Machine-learning estimates, not calculations

rhombohedral LaAlO3, Cr(i)–V(La) | estimated DFT-HSE06 (remark: shallow levels aren't counted) | transition level above valence band (+3/+1): 0.45 eV
β-Ga2O3 in C2/m, V(Ga)-mediated P(Ga) diffusion, 1- charge state | ML-DFT-HSE06 | migration barrier: 3.73 eV
tetragonal SrTiO3, Sn(Sr)–B(Ti) | surrogate DFT-HSE06 (remark: shallow levels aren't counted) | transition level above valence band (+1/-1): 2.67 eV
MgO in Fm-3m, Cl migration by the interstitial mechanism, rock-salt, charge +1 | ML-estimated DFT-HSE06 | migration barrier: 1.76 eV
monoclinic HfO2 in P21/c, K(i)–F(O) | estimated DFT-HSE06 | binding energy (positive if they attract) (F_O(+1) + K_i(-1) → F_O–K_i(0)): 0.75 eV
c-In2O3, Nb(In)–N(O) | ML-estimated DFT-HSE06 | binding energy (positive if they attract) (N_O(+4) + Nb_In(+2) → N_O–Nb_In(+6)): -2.3 eV
monoclinic ordered Hf0.5Zr0.5O2 in Pc, P(Zr)–Be(Zr), ordered alloy phase | estimated DFT-HSE06 | binding energy (positive if they attract) (Be_Zr(+1) + P_Zr(+2) → Be_Zr–P_Zr(+3)): 0.78 eV
rutile TiO2, Mn(i)–P(O) | ML-predicted DFT-HSE06 (remark: shallow levels aren't counted) | transition level above valence band (+8/+7): 1.31 eV
θ-Al2O3 in C2/m, vacancy of Al next to interstitial K | ML-estimated DFT-HSE06 | binding energy (positive if they attract) (v_Al(-3) + K_i(+1) → v_Al–K_i(-2)): 3.21 eV
diamond cubic Si in Fd-3m, Si(i)–N(i) | estimated DFT-HSE06 | binding energy (positive if they attract) (Fermi level at the valence band's top): 2.3 eV
SiC in P63mc, Cl migration by the vacancy mechanism, 4H, on Si's site, paired with a vacancy of Si, charge +2 | surrogate DFT-r2SCAN | migration barrier: 5.63 eV
beta-Si3N4 in P63/m, Sr(Si)–Mn(Si) | ML-estimated DFT-HSE06 | binding energy (positive if they attract) (Mn_Si(0) + Sr_Si(-2) → Mn_Si–Sr_Si(-2)): 0.57 eV
α-quartz SiO2 in P3221, Lu on Si's site next to Mg on Si's site | ML-estimated DFT-HSE06 | binding energy (positive if they attract) (Lu_Si(-1) + Mg_Si(-2) → Lu_Si–Mg_Si(-3)): -1.81 eV
CaF2 in Fm-3m, F on Ca's site next to interstitial C | estimated DFT-HSE06 | binding energy (positive if they attract) (F_Ca(-1) + C_i(-1) → F_Ca–C_i(-2)): 3.26 eV
zinc-blende CdTe in F-43m, migration of the Ca interstitial, 2+ charge state | ML-DFT-r2SCAN | migration barrier: 0.98 eV
zinc-blende GaAs in F-43m, Y(Ga)–Cl(As) | ML-DFT-HSE06 | binding energy (positive if they attract) (Cl_As(+1) + Y_Ga(0) → Cl_As–Y_Ga(+1)): 0.52 eV